Values estimated by a neural network for materials that may not exist (not simulated directly).

With ML-DFT-r2SCAN, we obtain for an Au5Ge(2-23) slab (P-1, triclinic) a surface energy σ of 0.67 J m⁻².

With ML-DFT-r2SCAN, we obtain for the a-ZrO2–W3Tl interface (remark: a learned potential made the glass) a work of adhesion Wad for rigid separation of 0.87 J m⁻².

With ML-DFT-HSE06, we obtain for Sr2FeAsO6 (I4/m, tetragonal) an estimated band gap of 3.30 eV.

With ML-DFT-r2SCAN, we obtain for non-crystalline cobalt-iron-boron (48 at.% Co, 42 at.% Fe and 10 at.% B) (remark: a learned potential made the glass) a formation energy E_f of 0.05 eV atom⁻¹.